Rough figures, taken from calculations and perturbed at random.

Approximate r2SCAN | aluminum-site magnesium neighboring nitrogen-site carbon in wurtzite aluminium nitride (P63mc, no. 186) | ε(0/-) − E_v | 0.8 eV
The table lists the approximate r2SCAN ε(0/-) − E_v for substitutional sulfur neighboring substitutional aluminum in diamond (carbon) as 4.13 eV.
System: a gallium vacancy neighboring gallium-site tin in monoclinic InGaZnO4 (indium gallium zinc oxide) (P2/m, no. 10, ordered mixed crystal) (remark: the host may rearrange around Sn_Ga–v_Ga(+1)); functional: approximate r2SCAN; ε(+/2-) − E_v: 0.2 eV.
We consider C on B's site next to S on N's site in BN (F-43m) (remark: C_B–S_N can rearrange into a lower defect), for which the approximate r2SCAN ε(2+/+) − E_v is about 3.29 eV.
For zirconium-site strontium neighboring oxygen-site nitrogen in baddeleyite (zirconium oxide), we find the approximate r2SCAN ε(-/3-) − E_v to be about 1.57 eV.
Checked the approximate r2SCAN ε(+/0) − E_v for fluorine in an interstitial position neighboring silicon-site hafnium in quartz (silicon dioxide) (P3221, no. 154) (remark: Hf_Si–F_i(+1) can rearrange into a lower defect; the host may rearrange around Hf_Si–F_i(0); Hf_Si–F_i can rearrange into a lower defect; the host may rearrange around Hf_Si–F_i(+1)) and got -0.38 eV.
For Li on Ga's site next to Mn on Ga's site in wurtzite GaN (P63mc), the ε(2-/3-) − E_v at the approximate HSE06 level of theory is about 3.0 eV.
The ε(2+/+) − E_v that approximate r2SCAN assigns to hafnium-site magnesium neighboring oxygen-site carbon in ferroelectric orthorhombic hafnium dioxide is 3.1 eV.
The approximate r2SCAN number for the ε(2-/5-) − E_v of an oxygen interstitial neighboring hafnium-site tungsten in monoclinic ordered Hf0.5Zr0.5O2 (Pc, no. 7, ordered mixed crystal) (remark: W_Hf–O_i(-5) may not be converged; some electrons of W_Hf–O_i(-5) may be the host's own) is about 4.47 eV.
